Neither calculated nor measured, every value below is a machine-learned model's estimate of what the named method would find. Some random noise has been added.

Method: ML-estimated HSE06; property: binding energy (drop in energy from two distant neutral defects to one neutral pair); structure: a defect pair in bulk 2H-WSe2 with one Pt atom in an interstitial position next to a vacancy left by a missing Se atom; value: about 3.2 eV.
If you need the interface segregation energy (referenced to the dopant inside the semiconductor, negative if the best interface site attracts it) for a single Zn atom replacing Si at the PdH/Si(111) interface (remark: an idealized interface), ML-estimated r2SCAN gives -2.17 eV.
[ML-estimated HSE06] The neutral-state binding energy for an extra C atom between lattice sites and Li at a site normally held by Si on neighbouring sites in Si is 3.9 eV.
The ML-estimated r2SCAN+rVV10 number for the work of separation of an interface holding B at an areal density of 3.5 nm^-2 between Pt(111) and Ti-ended Ti2AlC(0001) (211 MAX structure) (remark: this method has passed no lab check, and failed one on pairs that react) is 6.18 J/m².
The ML-estimated r2SCAN number for the segregation energy (best interface site versus semiconductor bulk, negative values favour pile-up) of a single Cr interstitial at the interface that Si(110) forms with Sb (arsenic type) (remark: an idealized interface) is -0.2 eV.
Note that the ML-estimated HSE06 neutral-state binding energy for O on the Si sublattice in the first coordination shell of interstitial Na in Si (Fd-3m) is 1.85 eV.
For the binding energy (neutral pair relative to its separate neutral parts, positive if bound) for the Ga monovacancy with Bi on the As sublattice as its nearest neighbour in zinc-blende GaAs, the ML-estimated HSE06 value is 0.8 eV.
Here the defect-pair binding energy for a substitutional B atom and interstitial Zr on neighbouring sites in Si (Fd-3m) (remark: all defects neutral) is given by ML-estimated HSE06 as 2.0 eV.
The ML-estimated HSE06 pair binding energy (energy of the isolated neutral defects minus that of the neutral pair) for a defect pair in InGaZnO4 (P2/m) with a single Sb atom replacing O next to one B atom in place of a host Ga atom is about 0.9 eV.
